Estimates from a network trained on simulations for materials that may not exist (not first-principles results).

compound & functional & remark & threshold shift [V] \\
\hline
a-SiO2/(Ti,La)Ox/a-HfO2 (Ti:La = 75:25 in the interlayer) & ML-r²SCAN & a learned potential made the glass; this method failed a lab check; the HfO2 is largely crystalline & -0.219 \\
a-SiO2/(Te,Bi)Ox/a-HfO2 (Te:Bi = 75:25 in the interlayer) & ML-r²SCAN & a learned potential made the glass; this method failed a lab check; the HfO2 is largely crystalline & -0.816 \\
a-SiO2/(V,Y)Ox/a-HfO2 (V:Y = 50:50 in the interlayer) & ML-r²SCAN & a learned potential made the glass; this method failed a lab check; the HfO2 is largely crystalline & -0.237 \\
amorphous SiO2/HfO2 with an oxide layer of 50% Eu and 50% U & ML-r²SCAN & a learned potential made the glass; this method failed a lab check; the HfO2 is largely crystalline & -0.238 \\
a-SiO2/(Be,Mo)Ox/a-HfO2 (Be:Mo = 75:25 in the interlayer) & ML-r²SCAN & a learned potential made the glass; this method failed a lab check; the HfO2 is largely crystalline & 0.077 \\
a-SiO2/(Ba,Mo)Ox/a-HfO2 (Ba:Mo = 50:50 in the interlayer) & ML-r²SCAN & a learned potential made the glass; this method failed a lab check; the HfO2 is largely crystalline & -0.851 \\
amorphous SiO2/HfO2 with an oxide layer of Ga, at 3.6×10¹⁴ cations/cm² & ML-r²SCAN & a learned potential made the glass; this method failed a lab check; the HfO2 is largely crystalline & 0.134 \\
a-SiO2/(Al,Y)Ox/a-HfO2 (Al:Y = 50:50 in the interlayer) & ML-r²SCAN & a learned potential made the glass; this method failed a lab check; the HfO2 is largely crystalline & -0.171 \\
amorphous SiO2/HfO2 with an oxide layer of 75% Be and 25% Bi & ML-r²SCAN & a learned potential made the glass; this method failed a lab check; the HfO2 is largely crystalline & -0.177 \\
a-SiO2/(La,Hg)Ox/a-HfO2 (La:Hg = 75:25 in the interlayer) & ML-r²SCAN & a learned potential made the glass; this method failed a lab check; the HfO2 is largely crystalline & -0.783 \\
a-SiO2/(Tb,Ta)Ox/a-HfO2 (Tb:Ta = 75:25 in the interlayer) & ML-r²SCAN & a learned potential made the glass; this method failed a lab check; the HfO2 is largely crystalline & -0.288 \\
a-SiO2/(Th,Tl)Ox/a-HfO2 (Th:Tl = 75:25 in the interlayer) & ML-r²SCAN & a learned potential made the glass; this method failed a lab check; the HfO2 is largely crystalline & -0.561 \\
a-SiO2/(In,Ti)Ox/a-HfO2 (In:Ti = 50:50 in the interlayer) & ML-r²SCAN & a learned potential made the glass; this method failed a lab check; the HfO2 is largely crystalline & -0.092 \\
a-SiO2/(Gd,Zr)Ox/a-HfO2 (Gd:Zr = 50:50 in the interlayer) & ML-r²SCAN & a learned potential made the glass; this method failed a lab check; the HfO2 is largely crystalline & -0.257 \\
amorphous SiO2/HfO2 with an oxide layer of 50% Ag and 50% Be & ML-r²SCAN & a learned potential made the glass; this method failed a lab check; the HfO2 is largely crystalline & -0.625 \\
a-SiO2/(Ge,Ca)Ox/a-HfO2 (Ge:Ca = 50:50 in the interlayer) & ML-r²SCAN & a learned potential made the glass; this method failed a lab check; the HfO2 is largely crystalline & -0.468 \\
a-SiO2/(Y,In)Ox/a-HfO2 (Y:In = 75:25 in the interlayer) & ML-r²SCAN & a learned potential made the glass; this method failed a lab check; the HfO2 is largely crystalline & -0.330 \\
a-SiO2/(C,Lu)Ox/a-HfO2 (C:Lu = 75:25 in the interlayer) & ML-r²SCAN & a learned potential made the glass; this method failed a lab check; the HfO2 is largely crystalline & -0.460 \\
a-SiO2/(Ga,Ca)Ox/a-HfO2 (Ga:Ca = 50:50 in the interlayer) & ML-r²SCAN & a learned potential made the glass; this method failed a lab check; the HfO2 is largely crystalline & -0.451 \\
amorphous SiO2/HfO2 with an oxide layer of 50% Be and 50% Mg, at 10.9×10¹⁴ cations/cm² & ML-r²SCAN & a learned potential made the glass; this method failed a lab check; the HfO2 is largely crystalline & -0.148 \\
a-SiO2/(Tm,Pa)Ox/a-HfO2 (Tm:Pa = 75:25 in the interlayer) & ML-r²SCAN & a learned potential made the glass; this method failed a lab check; the HfO2 is largely crystalline & -0.142 \\
a-SiO2/(Sm,Al)Ox/a-HfO2 (Sm:Al = 75:25 in the interlayer) & ML-r²SCAN & a learned potential made the glass; this method failed a lab check; the HfO2 is largely crystalline & -0.389 \\
a-SiO2/(Rb,Ag)Ox/a-HfO2 (Rb:Ag = 75:25 in the interlayer) & ML-r²SCAN & a learned potential made the glass; this method failed a lab check; the HfO2 is largely crystalline & -1.942 \\
a-SiO2/(In,Na)Ox/a-HfO2 (In:Na = 50:50 in the interlayer) & ML-r²SCAN & a learned potential made the glass; this method failed a lab check; the HfO2 is largely crystalline & -0.976 \\
amorphous SiO2/HfO2 with an oxide layer of 75% Zr and 25% Te & ML-r²SCAN & a learned potential made the glass; this method failed a lab check; the HfO2 is largely crystalline & -0.308 \\
a-SiO2/(La,Rb)Ox/a-HfO2 (La:Rb = 75:25 in the interlayer) & ML-r²SCAN & a learned potential made the glass; this method failed a lab check; the HfO2 is largely crystalline & -1.021 \\
a-SiO2/(Ti,Sm)Ox/a-HfO2 (Ti:Sm = 75:25 in the interlayer) & ML-r²SCAN & a learned potential made the glass; this method failed a lab check; the HfO2 is largely crystalline & -0.159 \\
a-SiO2/(Po,Na)Ox/a-HfO2 (Po:Na = 75:25 in the interlayer) & ML-r²SCAN & a learned potential made the glass; this method failed a lab check; the HfO2 is largely crystalline & -1.040 \\
amorphous SiO2/HfO2 with an oxide layer of 75% W and 25% Mo & ML-r²SCAN & a learned potential made the glass; this method failed a lab check; the HfO2 is largely crystalline & -0.211 \\
a-SiO2/(Ta,Mo)Ox/a-HfO2 (Ta:Mo = 75:25 in the interlayer) & ML-r²SCAN & a learned potential made the glass; this method failed a lab check; the HfO2 is largely crystalline & -0.286 \\
a-SiO2/(Sm,Ta)Ox/a-HfO2 (Sm:Ta = 75:25 in the interlayer) & ML-r²SCAN & a learned potential made the glass; this method failed a lab check; the HfO2 is largely crystalline & -0.357 \\